Calculated results with some random noise added

Sn hopping between interstitial positions in fluorite-type CaF2 (+2 charge state) was studied in approximate DFT-r2SCAN (remark: r2SCAN's barrier changed by -0.37 eV from the smaller supercell to the larger, so it may not be converged in the cell's size), where its ΔE_m for 3D migration equals 2.53 eV.
Ta migration by the interstitial mechanism in HfZrO4 in Pc (ordered ferroelectric, charge +2, unpaired electrons: 1) was studied in approximate DFT-r2SCAN, where its migration barrier E_m in the [0 0 1] direction equals 2.4 eV.